# Learned estimates of DFT results for possibly hypothetical materials

Calculations on Fm-3m TaC(100) on Cmce Bi2TeO6(010) with ML-r2SCAN+rVV10 (remark: this method failed a lab check) yield an interface separation energy of 2.3 J/m^2.

Calculations on La4Si5Sn5Y6 (#11) with ML-r²SCAN yield a plasma frequency of 1.7 eV.

Calculations on Se in dilute solid solution in body-centered tetragonal indium metal with ML-r²SCAN yield a heat of solution with respect to the pure elemental solute of -0.1 eV.

Calculations on PaCu3B2 (I-4m2) with ML-r²SCAN yield an enthalpy of formation of -0.2 eV atom⁻¹.

Calculations on AuO6Sb2 (#123) with ML-HSE yield a predicted bandgap energy of 0.0 eV.

Calculations on the (11-2) surface of BaRuO4 (P21/c) (from the bulk band edges) with ML-r²SCAN yield an ionization energy of 5.4 eV.

With ML-r²SCAN, we obtain for Hf5Mg3Rh5Ru5Sc2 (#216) an incompressibility of 171 GPa.

Calculations on AsIrO6Zn (#163) with ML-r²SCAN yield a predicted bandgap energy of 0.0 eV.